# Predictions of a model fitted to DFT (not calculations)

Formula; Functional; Remark; Work of separation W_sep [J m-2]
film of La(111) on litharge-structured SnO(001); ML-r²SCAN+rVV10; this method failed a lab check; 1.05
film of Sb(0001) on rock salt-structured KBr(110); ML-r²SCAN+rVV10; this method failed a lab check; 0.20
film of Au(001) on TiO2-terminated cubic perovskite-structured SrTiO₃(001); ML-r²SCAN+rVV10; this method failed a lab check; 0.93
CuPd(110) on IrO2(110) (rutile structure); ML-r²SCAN+rVV10; this method failed a lab check; 2.25
film of Pt(001) on GeO₂(101) (rutile type); ML-r²SCAN+rVV10; this method failed a lab check; 1.60
Cu(001) on TiSi2(010) (C49 structure); ML-r²SCAN+rVV10; this method failed a lab check; 3.12
film of RuAl(110) on Ga-terminated 211 MAX-structured Ti₂GaC(0001); ML-r²SCAN+rVV10; this method failed a lab check; 3.78
film of Li(110) on rock salt-structured KCl(001); ML-r²SCAN+rVV10; this method failed a lab check; 0.22
film of Cu₃Au(111) on Sr-terminated cubic perovskite-structured SrMoO₃(001); ML-r²SCAN+rVV10; this method failed a lab check; 1.30
film of RuAl(110) on ruthenium diboride-structured RuB₂(110); ML-r²SCAN+rVV10; this method failed a lab check; 4.33
film of Rh(111) on B-terminated aluminium diboride-structured VB₂(0001); ML-r²SCAN+rVV10; this method failed a lab check; 4.71
Ir(001) on MoSi2(001) (molybdenum disilicide structure); ML-r²SCAN+rVV10; this method failed a lab check; 5.54
film of Re(0001) on Ru-terminated caesium chloride-structured RuSi(111); ML-r²SCAN+rVV10; this method failed a lab check; 4.22
film of Co(0001) on fluorite-structured CaF₂(111); ML-r²SCAN+rVV10; this method failed a lab check; 0.48
film of Re(0001) on Si-terminated A15-structured Mo₃Si(110); ML-r²SCAN+rVV10; this method failed a lab check; 4.43
film of CuPd(110) on tugarinovite-structured MoO₂(−101); ML-r²SCAN+rVV10; this method failed a lab check; 1.27
film of Ce(001) on V-terminated A15-structured V₃Si(001); ML-r²SCAN+rVV10; this method failed a lab check; 3.21
film of Sn(100) on N-terminated antiperovskite-structured Ti₃AlN(111); ML-r²SCAN+rVV10; this method failed a lab check; 1.72
film of Au(001) on rhombohedral trifluoride-structured AlF₃(11−20); ML-r²SCAN+rVV10; this method failed a lab check; 0.26
film of Fe(110) on FeB-structured HfSi(111); ML-r²SCAN+rVV10; this method failed a lab check; 3.83
film of Cr(110) on molybdenum disilicide-structured MoSi₂(001); ML-r²SCAN+rVV10; this method failed a lab check; 4.22
film of In(101) on CoO-terminated delafossite-structured PtCoO₂(01−11); ML-r²SCAN+rVV10; this method failed a lab check; 2.06
Ce(001) on SiO2(001) (α-cristobalite structure); ML-r²SCAN+rVV10; this method failed a lab check; 2.65
film of Co(0001) on Zr-terminated aluminium diboride-structured ZrB₂(0001); ML-r²SCAN+rVV10; this method failed a lab check; 4.75